Values estimated by a neural network for known or invented materials

Calculations on O3 Sr1 Ti1 (Imma, no. 74) with ML-HSE yield an optical permittivity ε_opt of 5.13.

Calculations on ZrH8C11N6 (P1) with ML-r²SCAN yield an ε_elec from r2SCAN of 3.25.

With ML-r²SCAN, we obtain for BeBaGe2As4 (I-4) an optical permittivity ε_opt of 12.9.

Calculations on Ca3 N2 (P3̄m1, no. 164) with ML-r²SCAN yield an ε_elec from r2SCAN of 5.65.

Calculations on C₅H₄CuN₃O (Pnma, no. 62) with ML-HSE06, on the structure from r²SCAN yield an optical permittivity ε_opt of 3.22.

With ML-HSE, we obtain for Bi1 O3 Y1 (Pnma, no. 62) an optical permittivity ε_opt of 4.86.

With ML-HSE, we obtain for Rb4MnBr6 (R-3c) an optical permittivity ε_opt of 2.77.

Calculations on Al6 Cl1 N5 O1 (Cc, no. 9) with ML-HSE yield an optical permittivity ε_opt of 3.66.

With ML-r²SCAN and r²SCAN+rVV10, we obtain for Cl3 Nb1 O1 (P4̄2₁m, no. 113) an optical permittivity ε_opt of 3.65.

With ML-r²SCAN+U and HSE06, we obtain for schafarzikite-type NiSb₂O₄ an optical permittivity ε_opt of 4.47.

Calculations on Ca1 Fe1 O12 P4 (C2/c, no. 15) with ML-HSE yield an optical permittivity ε_opt of 2.49.

Calculations on Ba2BiFeO5 (Cmc21) with ML-HSE06, on the structure from r²SCAN yield an optical permittivity ε_opt of 4.35.

With ML-r²SCAN, we obtain for HfGe4O10 (C2/m) an ε_elec from r2SCAN of 3.99.

With ML-HSE, we obtain for Ge8Se7S (Cc) an optical permittivity ε_opt of 12.0.

With ML-HSE06, on the structure from r²SCAN+U, we obtain for O6 Pt1 Sc3 (R3̄, no. 148) an optical permittivity ε_opt of 4.81.

With ML-HSE, we obtain for C1 Ca9 Ga2 N2 O20 W3 (C2, no. 5) an optical permittivity ε_opt of 3.62.